A fitted model's guesses for materials that may not exist (not calculations)

| formula | method | remark | electron barrier [eV] |
|---|---|---|---|
| HfTe2/HfSe2 monolayer contact | ML-r2SCAN+rVV10 with HSE06 band edges | this method failed a lab check | 0.26 |
| Mo(110)/MoSi2N4 monolayer contact | ML-r2SCAN+rVV10 with HSE06 band edges | this method failed a lab check | -0.05 |
| Ir(100)/HfSe2 monolayer contact | ML-r2SCAN+rVV10 with HSE06 band edges | this method failed a lab check | 0.46 |
| Al(111)/WSSe monolayer (S side down) contact | ML-r2SCAN+rVV10 with HSE06 band edges | this method failed a lab check | 0.38 |
| Fe(100)/MoS2 monolayer contact | ML-r2SCAN+rVV10 with HSE06 band edges | this method failed a lab check | 0.55 |
| Ag(100)/SnSe monolayer contact | ML-r2SCAN+rVV10 with HSE06 band edges | this method failed a lab check | 0.58 |
| RuAl(110)/BiOI monolayer contact | ML-r2SCAN+rVV10 with HSE06 band edges | this method failed a lab check | -0.47 |
| Ag(110)/ZrNCl monolayer contact | ML-r2SCAN+rVV10 with HSE06 band edges | this method failed a lab check | 0.08 |
| monolayer Bi2Te3 on NbN(100) | ML-r2SCAN+rVV10 with HSE06 band edges | this method failed a lab check | -0.89 |
| TiSe2/BiOCl monolayer contact | ML-r2SCAN+rVV10 with HSE06 band edges | this method failed a lab check | 0.79 |
| Tl(10-10)/BiOBr monolayer contact | ML-r2SCAN+rVV10 with HSE06 band edges | this method failed a lab check | -0.48 |
| monolayer MoSe2 on Ir(100) | ML-r2SCAN+rVV10 with HSE06 band edges | this method failed a lab check | 0.93 |
| Pt(110)/WSi2N4 monolayer contact | ML-r2SCAN+rVV10 with HSE06 band edges | this method failed a lab check | 1.07 |
| Ni(111)/GaTe monolayer contact | ML-r2SCAN+rVV10 with HSE06 band edges | this method failed a lab check | 0.70 |
| monolayer SnSe2 on ZrN(100) | ML-r2SCAN+rVV10 with HSE06 band edges | this method failed a lab check | 0.00 |
| VTe2/WSi2N4 monolayer contact | ML-r2SCAN+rVV10 with HSE06 band edges | this method failed a lab check | 1.78 |
| NiTe2/BiOCl monolayer contact | ML-r2SCAN+rVV10 with HSE06 band edges | this method failed a lab check | -0.01 |
| Ni(111)/SnS2 monolayer contact | ML-r2SCAN+rVV10 with HSE06 band edges | this method failed a lab check | 0.33 |
| In(001)/TiS3 monolayer contact | ML-r2SCAN+rVV10 with HSE06 band edges | this method failed a lab check | 0.19 |
| monolayer ZrS3 on ZrC(100) | ML-r2SCAN+rVV10 with HSE06 band edges | this method failed a lab check | 0.02 |
| monolayer GaS on TaN(110) | ML-r2SCAN+rVV10 with HSE06 band edges | this method failed a lab check | 1.17 |
| TiN(100)/GaTe monolayer contact | ML-r2SCAN+rVV10 with HSE06 band edges | this method failed a lab check | 0.18 |
| VTe2/α-In2Se3 monolayer (tetrahedral In down) contact | ML-r2SCAN+rVV10 with HSE06 band edges | this method failed a lab check | 0.87 |
| Ir(100)/ZrS2 monolayer contact | ML-r2SCAN+rVV10 with HSE06 band edges | this method failed a lab check | 0.75 |